Estimates for ideal, clean interfaces

Within ML-r²SCAN+rVV10, CaF2(110) with an ErMg(111) overlayer (remark: this method failed a lab check: work of separation) is found to have a work of separation of 0.98 J/m².
Within ML-r²SCAN+rVV10, Hf5Si3(10-10) with a Rh(110) overlayer is found to have a work of separation of 5.99 J/m².
Within ML-r²SCAN+rVV10, Li2PdO2(001) with an YGa2(0001) overlayer (remark: this method failed a lab check: work of separation) is found to have a work of separation of 3.11 J/m².
P-3m1 PtTe2(0001) on Pm-3m FeCo(110) was studied in ML-r²SCAN+rVV10, where its work of separation equals 1.91 J/m².
Al4C3(0001) with a Hf2S(0001) overlayer was studied in ML-r²SCAN+rVV10 (remark: this method failed a lab check: work of separation), where its work of separation equals 3.13 J/m².
Within ML-r²SCAN+rVV10, P63/mmc La(0001) on Fm-3m Li2O(111) (remark: this method failed a lab check: work of separation) is found to have a work of separation of 0.48 J/m².
Pm-3m TiRu(100) on Pmc21 AlGaN2(110) [wurtzite (10-10)] was studied in ML-r²SCAN+rVV10 (remark: this method failed a lab check: work of separation), where its work of separation equals 2.85 J/m².
Within ML-r²SCAN+rVV10, YOF(0001) with a GdNbO4(110) overlayer is found to have a work of separation of 0.78 J/m².
PrMg2(111) with a Pt2Si(101) overlayer was studied in ML-r²SCAN+rVV10, where its work of separation equals 3.18 J/m².
Within ML-r²SCAN+rVV10, La(001) on top of ζ-Fe2N-structured W2C(111) (remark: this method has passed no lab check, and failed one on pairs that react) is found to have a work of separation of 3.13 J/m².
BaWO4(001) with a MgAg(110) overlayer was studied in ML-r²SCAN+rVV10 (remark: this method failed a lab check: work of separation), where its work of separation equals 0.7 J/m².
Within ML-r²SCAN+rVV10, P6/mmm ZrB2(0001) on I-42d CuBS2(110) (remark: this method failed a lab check: work of separation) is found to have a work of separation of 2.73 J/m².
Fm-3m Pt(111) on P213 RuSi(100) was studied in ML-r²SCAN+rVV10 (remark: this method failed a lab check: work of separation), where its work of separation equals 4.13 J/m².
Hf3Te2(001) with a NbGe2(10-11) overlayer was studied in ML-r²SCAN+rVV10, where its work of separation equals 0.84 J/m².
HfN(100) with a ZrB2(10-11) overlayer was studied in ML-r²SCAN+rVV10, where its work of separation equals 2.46 J/m².
Within ML-r²SCAN+rVV10, Pm-3m ZrIr3(111) on Pm-3m LaMg(100) is found to have a work of separation of 3.25 J/m².
BiCuS2(001) with a ZnGa2O4(100) overlayer was studied in ML-r²SCAN+rVV10, where its work of separation equals 1.17 J/m².
Fm-3m CoSi2(111) on P213 RhSi(111) was studied in ML-r²SCAN+rVV10, where its work of separation equals 3.96 J/m².
Within ML-r²SCAN+rVV10, Zn(0001) on top of wolframite-structured ZnWO4(010) (remark: this method failed a lab check: a work of adhesion's change between two substrates) is found to have a work of separation of 0.42 J/m².
Within ML-r²SCAN+rVV10, PdAs2(100) with a RuAl(110) overlayer is found to have a work of separation of 2.64 J/m².
hexagonal C(0001) with a PdCoO2(0001) overlayer was studied in ML-r²SCAN+rVV10, where its work of separation equals 1.44 J/m².
Within ML-r²SCAN+rVV10, Mo3Ga(111) with a PaN(100) overlayer is found to have a work of separation of 3.56 J/m².
Within ML-r²SCAN+rVV10, I4/mmm Pt2Si(101) on P63/mmc NbSe2(0001) is found to have a work of separation of 1.13 J/m².
Within ML-r²SCAN+rVV10, BaTe3(100) with a Ni3N(0001) overlayer (remark: this method failed a lab check: work of separation) is found to have a work of separation of 2.34 J/m².